Surrogate-model predictions

- La2SiO5 (100) deposited on TlF3 (101): surrogate r²SCAN+rVV10 ideal work of separation 1.85 J/m²
- Fm-3m Pb(100) on Cmcm CaSO4(010): surrogate r²SCAN+rVV10 (remark: this method failed a lab check: work of separation) ideal work of separation 0.27 J/m²
- WB (112) deposited on YGe3 (010): surrogate r²SCAN+rVV10 ideal work of separation 2.92 J/m²
- I4/m Ti4O5(101) on P4/nmm BiOCl(001): surrogate r²SCAN+rVV10 (remark: this method failed a lab check: work of separation) ideal work of separation 1.6 J/m²
- ScVO4 (100) deposited on RuSi (110): surrogate r²SCAN+rVV10 ideal work of separation 0.85 J/m²
- Pt2B (0001) deposited on Nb3Te (111): surrogate r²SCAN+rVV10 ideal work of separation 3.95 J/m²
- Rh (100) deposited on Sr2Ru3O10 (100): surrogate r²SCAN+rVV10 ideal work of separation 1.97 J/m²
- Ta2C (0001) deposited on Hf2N2S (0001): surrogate r²SCAN+rVV10 (remark: this method failed a lab check: work of separation) ideal work of separation 3.49 J/m²
- I4/m Hf5Te4(110) on P63/mmc Be(0001): surrogate r²SCAN+rVV10 ideal work of separation 1.23 J/m²
- SrSn (010) deposited on Mg4Nb2O9 (0001): surrogate r²SCAN+rVV10 (remark: this method failed a lab check: work of separation) ideal work of separation 1.23 J/m²
- LaSn3 (111) deposited on K3P (10-10): surrogate r²SCAN+rVV10 (remark: this method failed a lab check: work of separation) ideal work of separation 0.6 J/m²
- ZnCN2 (110) deposited on Ag2SeO4 (011): surrogate r²SCAN+rVV10 ideal work of separation 0.81 J/m²
- TiAl (001) deposited on LuS (100): surrogate r²SCAN+rVV10 ideal work of separation 2.3 J/m²
- MoSi2 (001) deposited on BaNbO3 (110): surrogate r²SCAN+rVV10 ideal work of separation 1.68 J/m²
- Ce(001) on ThO2(111) (fluorite structure): surrogate r²SCAN+rVV10 (remark: this method failed a lab check: a work of adhesion's change between two substrates) ideal work of separation 1.4 J/m²
- NdMg2 (111) deposited on Ta5N6 (0001): surrogate r²SCAN+rVV10 ideal work of separation 2.81 J/m²
- TmIn3 (100) deposited on Cr3Si (110): surrogate r²SCAN+rVV10 ideal work of separation 3.44 J/m²
- P6/mmm ScB2(10-11) on P-4m2 Si3Ge(112) [diamond structure (110)]: surrogate r²SCAN+rVV10 (remark: this method failed a lab check: work of separation) ideal work of separation 2.5 J/m²
- NaTlO2 (10-14) deposited on GaAs (110): surrogate r²SCAN+rVV10 ideal work of separation 0.49 J/m²
- PdGa (100) deposited on Na (111): surrogate r²SCAN+rVV10 ideal work of separation 1.36 J/m²
- Pa (110) deposited on NiF2 (100): surrogate r²SCAN+rVV10 (remark: this method failed a lab check: work of separation) ideal work of separation 1.27 J/m²
- Fd-3m Pd13Te3(111) on Fm-3m Au(111): surrogate r²SCAN+rVV10 ideal work of separation 2.5 J/m²
- ZrRu (100) deposited on Cu3Sn (100): surrogate r²SCAN+rVV10 ideal work of separation 3.38 J/m²
- WTe2 (001) deposited on SrAu2O4 (100): surrogate r²SCAN+rVV10 (remark: this method failed a lab check: work of separation) ideal work of separation 0.68 J/m²
- Ag3Sn (021) deposited on Hf3AlN (010): surrogate r²SCAN+rVV10 ideal work of separation 3.21 J/m²
- Si (100) deposited on RuS2 (100): surrogate r²SCAN+rVV10 ideal work of separation 1.83 J/m²
- Ag (100) deposited on V3S (100): surrogate r²SCAN+rVV10 ideal work of separation 2.04 J/m²
- Pd20Te7 (11-20) deposited on Y4C5 (010): surrogate r²SCAN+rVV10 ideal work of separation 3.04 J/m²
- V2B3 (010) deposited on MgGeP2 (001): surrogate r²SCAN+rVV10 (remark: this method failed a lab check: work of separation) ideal work of separation 3.6 J/m²
- K (110) deposited on Pt5Se4 (001): surrogate r²SCAN+rVV10 ideal work of separation 1.32 J/m²
- PtGe (011) deposited on ZrRh3 (100): surrogate r²SCAN+rVV10 ideal work of separation 3.36 J/m²
- LiTl (110) deposited on Na2Se (110): surrogate r²SCAN+rVV10 (remark: this method failed a lab check: work of separation) ideal work of separation 0.8 J/m²